Surrogate-model predictions

We ran ML-r2SCAN+rVV10 on YSi2 (001) [I4_1/amd] deposited on RbGeI3 (110) [Pm-3m] (remark: this method failed a lab check: work of separation) and found that its work of separation is 0.3 J/m².
When ScSb (100) [Fm-3m] deposited on CaO2 (001) [I4/mmm] is calculated with ML-r2SCAN+rVV10 (remark: this method failed a lab check: work of separation), the work of separation is 1.5 J/m².
When CoAl (110)/V-ended V2AlC (0001) (211 MAX structure) is calculated with ML-r2SCAN+rVV10 (remark: this method has passed no lab check, and failed one on pairs that react), the work of separation is 4.9 J/m².
We ran ML-r2SCAN+rVV10 on P63mc InN(10-10) on Pna21 ZnGeN2(010) and found that its work of separation is 2.1 J/m².
We ran ML-r2SCAN+rVV10 on FeAl6 (001) [Cmcm] deposited on CoSi2 (111) [Fm-3m] and found that its work of separation is 2.8 J/m².
We ran ML-r2SCAN+rVV10 on Ti2AlC (0001) [P6_3/mmc] deposited on La2TiO5 (100) [Pnma] (remark: this method failed a lab check: work of separation) and found that its work of separation is 2.5 J/m².
When Im-3m Nb(100) on P63/mmc MnSb(10-10) is calculated with ML-r2SCAN+rVV10, the work of separation is 2.9 J/m².
When ZrNi3 (10-10) [P6_3/mmc] deposited on TiGe2 (001) [Fddd] is calculated with ML-r2SCAN+rVV10, the work of separation is 4.2 J/m².
When R-3m LiPb(11-20) on Fm-3m Cu(111) is calculated with ML-r2SCAN+rVV10, the work of separation is 1.8 J/m².
We ran ML-r2SCAN+rVV10 on HgPo (110) [Fm-3m] deposited on Cr2AlC (10-10) [P6_3/mmc] and found that its work of separation is 1.2 J/m².
When LaRu2 (111) [Fd-3m] deposited on YMg (110) [Pm-3m] is calculated with ML-r2SCAN+rVV10, the work of separation is 2.1 J/m².
When Pm-3m RbCaF3(100) on Fm-3m LiF(100) is calculated with ML-r2SCAN+rVV10, the work of separation is 0.4 J/m².
We ran ML-r2SCAN+rVV10 on NdZn (111) [Pm-3m] deposited on BaF2 (111) [Fm-3m] (remark: this method failed a lab check: work of separation) and found that its work of separation is 0.7 J/m².
When TaB2 (0001) [P6/mmm] deposited on ScTe (10-10) [P6_3/mmc] is calculated with ML-r2SCAN+rVV10, the work of separation is 1.6 J/m².
We ran ML-r2SCAN+rVV10 on NbP (101) [I4_1md] deposited on Mo (110) [Im-3m] and found that its work of separation is 4.3 J/m².
When Si2N2O (100) [Cmc2_1] deposited on GdScO3 (110) [Pnma] is calculated with ML-r2SCAN+rVV10, the work of separation is 2.9 J/m².
When Ta (110) [Im-3m] deposited on LaCuO3 (11-20) [R-3c] is calculated with ML-r2SCAN+rVV10, the work of separation is 6 J/m².
We ran ML-r2SCAN+rVV10 on Cd(0001) on WSi2(001) (molybdenum disilicide structure) (remark: this method has passed no lab check, and failed one on pairs that react) and found that its work of separation is 1.6 J/m².
When ZnSiN2 (100) [Pna2_1] deposited on Cu3AsS4 (110) [Pmn2_1] is calculated with ML-r2SCAN+rVV10, the work of separation is 1 J/m².
When Fm-3m Al(111) on P63/mmc Nb2GaC(0001) is calculated with ML-r2SCAN+rVV10, the work of separation is 3.9 J/m².
We ran ML-r2SCAN+rVV10 on Co (0001)/NaTaO3 (120) (orthorhombic perovskite structure) (remark: this method failed a lab check: a work of adhesion's change between two substrates) and found that its work of separation is 1.1 J/m².
When V (110)/Ta-ended TaB2 (0001) (aluminium diboride structure) is calculated with ML-r2SCAN+rVV10 (remark: this method has passed no lab check, and failed one on pairs that react), the work of separation is 5.5 J/m².
When Fd-3m CoCr2O4(110) on Fm-3m CaS(100) is calculated with ML-r2SCAN+rVV10, the work of separation is 1.1 J/m².
When TaRu (110) [P4/mmm] deposited on BaAl2Te4 (100) [P4/nbm] is calculated with ML-r2SCAN+rVV10 (remark: this method failed a lab check: work of separation), the work of separation is 1.9 J/m².